triclinic NaP₂S₆Tb [#2] | ML-r2SCAN meta-GGA | static relative permittivity 10.4